{"compound": "CaIn8Bi6", "space_group": "R-3", "system": "(10-11) surface", "method": "ML-r²SCAN+rVV10", "work function φ [eV]": 4.1}
{"compound": "monoclinic SrBi2O4", "space_group": "C2/m", "method": "ML-r²SCAN+rVV10", "remark": "without LO-TO splitting", "top zone-centre optical mode [cm-1]": 617}
{"compound": "Lu3Al/ZrO2 stack", "method": "ML-DFT (r2SCAN)", "remark": "a learned potential made the glass", "unrelaxed work of adhesion [J/m^2]": 4.6}
{"compound": "glassy Al0.6Zr0.19Y0.16La0.05O0.7N0.597", "method": "ML-r²SCAN with HSE06's shift", "remark": "a learned potential made the glass; this method failed a lab check", "predicted Tauc gap energy E_T [eV]": 3.8}